Predictions of a model fitted to DFT for real and hypothetical materials:

When nitrogen replacing oxygen in Tm$_3$B$_5$O$_{12}$ (#53) is calculated with ML-r2SCAN with HSE06 band edges (remark: further charges may be stable; 4f levels left out), the acceptor ionization energy (0/-1) is 2.23 eV.

When nitrogen replacing oxygen in Sr$_2$CuO$_2$Br (#166) is calculated with ML-DD-RSH-CAM (remark: further charges may be stable), the acceptor ionization energy (0/-1) is 3.41 eV.

We ran ML-DFT-HSE06 on the oxygen vacancy in Cu$_2$CdSiO$_4$ (#31) (remark: further charges may be stable) and found that its acceptor ionization energy (0/-1) is 1.63 eV.

We ran ML-DFT-HSE06 on Co on Sr's site in SrMgSi4 (P1) (remark: further charges may be stable) and found that its acceptor ionization energy (0/-1) is 0.26 eV.

We ran ML-r2SCAN with HSE06 band edges on Al on Si's site in Cu2ZnSiTe2S2 (C2) (remark: further charges may be stable) and found that its acceptor ionization energy (0/-1) is 0.05 eV.

We ran ML-DFT-HSE06 on C on As's site in NbO(AsO4) (P4/n) (remark: further charges may be stable) and found that its acceptor ionization energy (0/-1) is 1.22 eV.

When the selenium vacancy in Na$_2$SnSe$_2$ (#16) is calculated with ML-r2SCAN with HSE06 band edges (remark: further charges may be stable), the acceptor ionization energy (0/-1) is 1.80 eV.

When Mg on Y's site in YSc2N3 (P-3m1) is calculated with ML-DFT-HSE06 (remark: further charges may be stable), the acceptor ionization energy (0/-1) is 0.00 eV.

When the aluminum vacancy in AlGeAs (#156) is calculated with ML-DFT-HSE06 (remark: further charges may be stable), the acceptor ionization energy (0/-1) is 0.36 eV.

When the hydrogen vacancy in Y$_2$IrAlH$_{12}$ (#122) is calculated with ML-r2SCAN with HSE06 band edges (remark: further charges may be stable), the acceptor ionization energy (0/-1) is 3.38 eV.

When Cu on Al's site in Ca3Al2Si3O12 (Ia-3d) is calculated with ML-r2SCAN with HSE06 band edges (remark: further charges may be stable), the acceptor ionization energy (0/-1) is 3.14 eV.

When lithium replacing cadmium in ZnCd$_2$Te$_2$Se (#36) is calculated with ML-r2SCAN+rVV10 with HSE06 band edges (remark: further charges may be stable), the acceptor ionization energy (0/-1) is 0.06 eV.

When the oxygen vacancy in Na$_2$CaSi$_5$O$_{12}$ (#13) is calculated with ML-DFT-HSE06 (remark: further charges may be stable), the acceptor ionization energy (0/-1) is 6.31 eV.

When N on O's site in SiO2 (C2/c) is calculated with ML-DFT-HSE06 (remark: further charges may be stable), the acceptor ionization energy (0/-1) is 3.60 eV.

We ran ML-r2SCAN+rVV10 with HSE06 band edges on nickel replacing vanadium in Ag$_3$VSe$_2$Te$_2$ (#35) (remark: further charges may be stable) and found that its acceptor ionization energy (0/-1) is 0.40 eV.

When lithium replacing zinc in zinc aluminum sulfide (ZnAl$_2$S$_4$) (#82) is calculated with ML-DFT-HSE06 (remark: further charges may be stable), the acceptor ionization energy (0/-1) is 0.64 eV.